Approximate values: calculated results with some random noise added.

If approximate HSE06 is used for the Cl(C)–B(C) complex in 4H-carborundum, the resulting transition level above valence band (-1/-2) is about 2.8 eV.
Note that the approximate HSE06 binding energy (positive if they attract) (Fermi level at the conduction band's bottom) for the F(O)–Cl(O) complex in monoclinic zirconium oxide (P2_1/c, No. 14) is 0.63 eV.
The table lists the approximate r2SCAN with HSE06 band edges electron barrier for CuAl2 on 6H-SiC(0001) (remark: this method failed its lab check) as about 1.05 eV.
What does approximate dielectric-dependent hybrid + SOC give for the electron barrier from the first layer into the second of the Ca0.5Sr0.5SnO3/Pb0.5Ba0.5HfO3 heterojunction, strained to PrScO3 (001) (remark: this method failed a lab check: barrier for electrons)? about 0.95 eV.
Within the approximate r2SCAN+rVV10 with HSE06 band edges approximation, the electron barrier from the lower sheet into the upper for a bilayer with Ca(OH)2 on top of GeSe takes the value 2.24 eV.
Method: approximate r2SCAN; property: segregation energy (from the interior of Si0.5Ge0.5); structure: interfacial Cl_i in Si0.5Ge0.5/Si(111) (1.95 x 10^14 cm^-2) (remark: the alloy is an ordered stand-in); value: 0.08 eV.
Note on the Sn–vacancy pair moving on the Mg sublattice in magnesia (MgO) (neutral charge state): migration barrier (in all three dimensions) with approximate HSE06 is 2.89 eV.
This section concerns CrSi on Si(110), with segregated Ga (remark: this method failed its lab check), whose hole barrier in approximate r2SCAN with HSE06 band edges is about 0.82 eV.
When F migration by the vacancy mechanism in Y2O3 (Ia-3, bixbyite, on O's site, paired with a vacancy of O, charge +1) is treated with approximate r2SCAN, the top of the highest hop in which the guest moves is about 1.2 eV.
The approximate r2SCAN segregation energy (from the interior of GaAs) for the copper interstitial at the interface between AlAs and the GaAs(001) substrate (0.78 x 10^14 cm^-2) is about -0.14 eV.
This section concerns the N-terminated diamond(001)/TiSi interface (remark: this method failed its lab check), whose electron barrier in approximate r2SCAN with HSE06 band edges is about 3.9 eV.
Density functional theory with approximate HSE06 puts the top of the highest hop in which the guest moves for the Ge–vacancy pair moving on the Ti sublattice in rutile titania (4- charge state) at about 1.27 eV.
With approximate HSE06, the binding energy (positive if they attract) (between neutral defects) for F on O's site next to Hf on In's site in InGaZnO4 (P2/m, an ordered alloy) is -0.68 eV.
The segregation energy (from the interior of Si) for Pb in place of Ge or Si at the interface of Ge on Si(110) (0.8×10¹⁴ per cm²), according to approximate r2SCAN, is 0.0 eV.
For the v(P)–S(P) complex in gallium(III) phosphide (GaP) (remark: S_P–v_P(-1) can rearrange into a lower defect; the host may rearrange around S_P–v_P(-1); S_P–v_P(-2) can rearrange into a lower defect; S_P–v_P can rearrange into a lower defect), we find the approximate HSE06 transition level below conduction band (-1/-2) to be about 0.4 eV.
Density functional theory with approximate HSE06 puts the migration barrier (along [0 0 1]) for Zr(i) migration in α-quartz silicon dioxide (2+ charge state, unpaired electrons: 2) at about 0.25 eV.
Method: approximate HSE06; property: binding energy (positive if they attract) (between neutral defects); structure: the S(P)–P(In) complex in indium(III) phosphide (InP); value: about 1.27 eV.
This section concerns In0.0625Al0.9375As0.4375Sb0.5625/In0.1875Ga0.8125As0.75Sb0.25 on InP(001), whose electron barrier from the first layer into the second in approximate HSE06 + SOC is about -0.93 eV.
